Properties predicted by machine learning for materials that may not exist (not calculations).

With ML-DFT-r2SCAN, we obtain for a neutral O-site vacancy (V_{O}) in NbSm3O4S3 in Pna21 (oxygen chemical potential at its upper limit) a defect formation enthalpy ΔHf of 5.9 eV.

Calculations on 1L MoSi2N4/Td-WTe2 with ML-r2SCAN+rVV10 yield an unrelaxed work of adhesion of 0.3 J m⁻².

Calculations on La2Ru2Ga2N in C2/m with ML-DFT-r2SCAN yield a plasma energy of 3.0 eV.

Calculations on HfSi2O6 in P42/mnm with ML-DFT-r2SCAN (remark: without LO-TO splitting) yield an ω_max(Γ) of 897 cm-1.

With ML-DFT-r2SCAN, we obtain for NaGeAs3Cl2 in P1 an εs of 11.

Calculations on Na(110) on ScN(001) (rock salt structure) with ML-r2SCAN+rVV10 (remark: this method failed a lab check) yield a work of separation of 0.5 J m⁻².

With ML-DFT-r2SCAN, we obtain for amorphous La43Si35Al22 oxide (remark: a learned potential made the glass) an estimated Eg including tail states of 4.4 eV.

Calculations on GaAs/In0.4375Ga0.5625As, strained to InP (001) with ML-HSE06+SOC (remark: this method failed a lab check) yield a conduction band discontinuity ΔEc (positive if higher in In0.4375Ga0.5625As) of -0.2 eV.